Surrogate-model predictions:

ML-r²SCAN+rVV10 and r²SCAN gives AlInS$_{3}$SeZn (space group P1) a largest thickness-shear coupling k² of 2.3 %.
ML-r2SCAN meta-GGA predicts that FeI (space group F$\bar{4}$3m) has a largest thickness-shear coupling k² of 1.9 %.
ML-r²SCAN and HSE06 gives MoO$_{7}$Y$_{3}$ (space group C222$_{1}$) a largest thickness-shear coupling k² of 0.0 %.
ML-r2SCAN meta-GGA gives CuS$_{8}$Y$_{5}$ (space group F$\bar{4}$3m) a largest thickness-shear coupling k² of 0.2 %.
ML-r²SCAN and HSE06 gives Al$_{3}$Bi$_{4}$EuSe$_{12}$ (space group Cc) a largest thickness-shear coupling k² of 6.5 %.
ML-r²SCAN+U and HSE06 gives MgMnO$_{6}$Re$_{2}$ (space group R3) a largest thickness-shear coupling k² of 2.1 %.
ML-r2SCAN meta-GGA predicts that Ag$_{2}$CaGeS$_{4}$ (space group I222) has a largest thickness-shear coupling k² of 19.3 %.
ML-r²SCAN+U and HSE06 gives Ca$_{2}$O$_{8}$Ru$_{3}$ (space group P6$_{3}$mc) a largest thickness-shear coupling k² of 3.6 %.
ML-r²SCAN+U and HSE06 predicts that SrScMnSnO6 (space group P1) has a largest thickness-shear coupling k² of 2.3 %.
ML-r²SCAN+U and HSE06 predicts that AsNi$_{5}$O$_{22}$PSr$_{12}$ (space group Imm2) has a largest thickness-shear coupling k² of 2.5 %.
ML-r²SCAN and HSE06 predicts that O$_{28}$Si$_{7}$TcY$_{8}$ (space group Cm) has a largest thickness-shear coupling k² of 2.3 %.
ML-r²SCAN+U+rVV10 and HSE06 gives NH4Ta(NH3)O(PO4) (space group P21) a largest thickness-shear coupling k² of 2.3 %.
ML-r2SCAN meta-GGA gives Ca$_{2}$MgO$_{3}$ (space group Cmc2$_{1}$) a largest thickness-shear coupling k² of 29.0 %.
ML-r²SCAN+rVV10 and r²SCAN predicts that Sr2GeSe2S2 (space group Ama2) has a largest thickness-shear coupling k² of 9.5 %.
ML-r²SCAN+rVV10 and r²SCAN predicts that CdMg$_{2}$O$_{5}$Zn$_{2}$ (space group Imm2) has a largest thickness-shear coupling k² of 13.4 %.
ML-r2SCAN meta-GGA gives Na2Be2Ge2O7 (space group Pnn2) a largest thickness-shear coupling k² of 2.2 %.